Surrogate-model predictions

According to ML-predicted r²SCAN+rVV10, a film of hexagonal PdTe(10-10) on monoclinic Ca₃WO₆(010) (remark: this method failed a lab check: work of separation) has a work of separation of 0.62 J m⁻².